None of the values below was calculated or measured; each is a machine-learned estimate of what the named method would yield. Some random noise has been added.

System: Liᵢ–Ru_Ge in Ge; functional: ML-predicted HSE06; E_b (positive means attraction) for neutral pair from neutral constituents: 1.5 eV.
The table lists the ML-predicted r²SCAN dopant segregation energy (best interface site relative to the semiconductor interior, negative if the interface is preferred) for an interstitial H atom at an interface site in the Rh2Ge/silicon(100) stack (remark: an idealized interface) as -1.30 eV.
Next is a complex of a native B interstitial and Ti in an interstitial position (B_i–Ti_i) in boron nitride (No. 216), where ML-predicted HSE06 puts the binding energy (positive if they attract) (between neutral defects) at about 1.4 eV.
The entry for a substitutional Si atom sitting between the thallium film and the germanium(111) surface (remark: an idealized interface) records the ML-predicted r²SCAN interface segregation energy (lowest-energy interface site minus semiconductor bulk site) as 0.6 eV.
Using ML-predicted r²SCAN, we find that the segregation energy (final minus initial energy as the dopant leaves the semiconductor interior for the best interface site) for an interstitial Zn atom at the interface that SiGe(110) forms with Ti3Rh5 (remark: an idealized interface) is -2.6 eV.
The value we adopt for the ML-predicted r2SCAN+rVV10 interfacial work of separation (both surfaces relaxed, impurity retained by the one that binds it more strongly) of ditungsten boride (101) (CuAl2 type) coated with strontium(111), with Mn at 1.62 monolayer coverage at the boundary (remark: this method has passed no lab check, and failed one on pairs that react) is 2.7 J/m2.
The ML-predicted HSE06 data give the binding energy (neutral defects, isolated defects minus complex) for a nearest-neighbor Cu_Ge–Sb_Ge pair in zinc blende Si0.5Ge0.5 (compositionally ordered alloy) as 1.1 eV.
In the case of gold(001) on ditungsten carbide (101) (ζ-Fe2N type) with 5.9 atoms of C per square nanometre between them (remark: this method has passed no lab check, and failed one on pairs that react), the interfacial work of separation from ML-predicted r2SCAN+rVV10 is 1.9 J/m2.
The entry for the Sc-vacancy pair (Sc_Mg–V_O) in B1 MgO records the ML-predicted HSE06 binding energy of the complex (neutral defects, > 0 is attractive) as 0.19 eV.
The entry for Mo-ended trimolybdenum silicide (110) (A15 type) covered first with B at an areal density of 11.9 nm^-2 and then with titanium nitride (001) (remark: this method has passed no lab check, and failed one on pairs that react) records the ML-predicted r2SCAN+rVV10 interfacial work of separation as 2.1 J/m2.
The short answer is that the ML-predicted HSE06 binding energy E_b (neutral defects, energy released on pairing) for Br on Ge's site next to Zr on Ge's site in zinc-blende SiGe (F-43m, an ordered alloy) is 1.0 eV.
With ML-predicted r²SCAN, the impurity-modified work of separation for gold(001) on V-ended vanadium diboride (0001) (aluminium diboride type) with C at an areal density of 2.2 nm^-2 between them (remark: not checked against measurements) is about 3.15 J/m2.
The association energy (positive if bound) for neutral pair from neutral constituents obtained with ML-predicted HSE06 for a N_i-Fe_Ge pair in diamond-cubic germanium (Fd-3m) is 1.7 eV.
